Calculated results with some random noise added

Compound, Space group, Case, Functional, Remark, Result
4H-SiC, -, one S atom in place of a host C atom with one S atom in place of a host C atom as its nearest neighbour, approximate HSE06, -, neutral binding energy -0.12 eV
monoclinic ZrO2, -, Nb in place of one Zr atom paired with a Sr atom occupying a Zr site, approximate HSE06, -, binding energy (positive if they attract) (Nb_Zr(-1) + Sr_Zr(-2) → Nb_Zr–Sr_Zr(-3)) -0.27 eV
In2O3, Ia-3, "mobile interstitial Ru in charge state +4, bixbyite, unpaired electrons: 2", approximate r2SCAN, "The lowest form's or the saddle's largest moves, in the smaller cell and then in HSE06, add up to over 0.8 Å, so HSE06's value is less sure", activation energy for migration (in all three dimensions) 1.51 eV
wurtzite GaN, P63mc, 1NN complex of the Ga monovacancy with H at an interstitial site, approximate HSE06, -, position of the 0/-1 level above the VBM 1.44 eV
zinc-blende InP, F-43m, empty P lattice site next to the N-on-P substitution, approximate HSE06, -, binding energy for E_F pinned at the valence band's top 0.72 eV
α-Al2O3, -, complex of nitrogen substituting for oxygen and zirconium at an aluminum site, approximate HSE06, -, transition level below conduction band (+1/0) 6.16 eV
monoclinic Ga2O3, -, Al substituting for Ga immediately neighbouring a single S atom replacing O, approximate HSE06, the host may rearrange around Al_Ga–S_O(+4); S_O(+4) may not be converged; the host may rearrange around S_O(+4), association energy for Al_Ga(0) + S_O(+4) → Al_Ga–S_O(+4) 0 eV
germanium, -, Ga_Ge-F_i pair, approximate HSE06, -, binding energy of the pair in charge state 0 0.7 eV
wurtzite AlN, -, nearest-neighbor pair of Zr in place of one Al atom and a Ti atom occupying an Al site, approximate HSE06, -, "+2/+1 level, VBM-referenced 2.55 eV"
α-quartz GeO2, -, "interstitial vanadium diffusion, +2 charge state, unpaired electrons: 3", approximate r²SCAN, -, Em along [0 0 1] 0.13 eV
ZnS, -, "mobile interstitial Pd, q = 0, zinc-blende", approximate r2SCAN, -, migration barrier (in all three dimensions) 0.15 eV
"Hf0.5Zr0.5O2 in hafnia's polar orthorhombic form, with Hf and Zr in alternate (001) planes", -, 1NN complex of the O interstitial with F at a site normally held by O, approximate HSE06, the host may rearrange around F_O–O_i(+1); F_O–O_i(-1) has rearranged away from the named sites, energy of the +1/-1 transition below the conduction band bottom 3.86 eV